Surrogate-model predictions

| Compound | Functional | Remark | Result |
|---|---|---|---|
| α-Th(111) on a H-phase Ti2AlN(0001) substrate | estimated r2SCAN+rVV10 | - | work of interfacial separation 3.23 J/m2 |
| cubic NbN(100) on a CsCl-type VTc(100) substrate | estimated r2SCAN+rVV10 | - | work of interfacial separation 5.77 J/m2 |
| Fm-3m Th(100) on P-6m2 MoC(10-10) | estimated r2SCAN+rVV10 | - | work of interfacial separation 3.93 J/m2 |
| cubic LaPt2(100) on a tetragonal ZrS(001) substrate | estimated r2SCAN+rVV10 | - | work of interfacial separation 1.38 J/m2 |
| palmierite-type Ba3P2O8(0001) on a pyroxene-type BiGaO3(010) substrate | estimated r2SCAN+rVV10 | - | work of interfacial separation 0.6 J/m2 |
| hexagonal Nd(0001) on a monoclinic MoO2(10-1) substrate | estimated r2SCAN+rVV10 | - | work of interfacial separation 3.14 J/m2 |
| orthorhombic Bi2S3(100) on a tetragonal ZnSnP2(110) substrate | estimated r2SCAN+rVV10 | - | work of interfacial separation 0.49 J/m2 |
| tetragonal NbPd3(112) on a trigonal SiO2(10-10) substrate | estimated r2SCAN+rVV10 | this method failed a lab check: work of separation | work of interfacial separation 3.19 J/m2 |
| tetragonal V8N(100) on a tetragonal PbTiO3(210) substrate | estimated r2SCAN+rVV10 | this method failed a lab check: work of separation | work of interfacial separation 3.13 J/m2 |
| D03-ordered Fe3Al(100) on a cubic HoTl(110) substrate | estimated r2SCAN+rVV10 | - | work of interfacial separation 2.84 J/m2 |
| tetragonal ZnCN2(110) on a B1 KF(100) substrate | estimated r2SCAN+rVV10 | - | work of interfacial separation 0.37 J/m2 |
| Ga(010)/SrHfO3(001) stack | estimated r2SCAN+rVV10 | this method failed a lab check: a work of adhesion's change between two substrates | work of separation (WoS) 1.18 J/m2 |